Estimates, from a fitted model

Columns: ML-estimated highest phonon frequency [cm^-1]; ML-estimated atomic volume Ω [Å³]; ML-estimated Young's modulus [GPa]
scandium bromide (ScBr₃): 283 30.5 26
KNiSeO₄F: 911 14.23 65
SrFe₆H₈O₁₄: 1967 9.01 150
BaMgEu₂O₅: 621 14.52 150
Sr₂NiW₀.₉Mo₀.₁O₆: 861 12.21 170
P₂As: 436 20.3 57
CsSbC₃S₂OF₆: 1538 18.06 15
TiNb₂O₄: 705 11.70 240
TbYO3: 615 14.36 190
K₄MgP₂: 406 35.4 21
SbSe3Zn: 254 25.7 39
Ga₀.₁₅In₀.₈₅Se: 251 27.8 40
ClNO: 1601 19.46 13
BaBi2S4: 302 27.3 45
K₂RuC₂: 1729 23.3 39
Ho₂Zr₂Si₂O₁₁: 1022 12.18 200
V2NiGeO8: 968 11.49 150
Cs₃CClO₆: 1408 20.5 19
Zn₀.₉₄Hg₀.₀₆Se: 224 23.0 72
AgInN: 508 16.04 110
Sr₃Nb₃N₇ (P2/c, No. 13): 842 14.98 180
KTc₂Ag: 306 23.6 56
MgMn₃Te₃S: 322 27.1 38
Sm₀.₀₅Y₀.₉₅B₁₂: 1063 8.13 450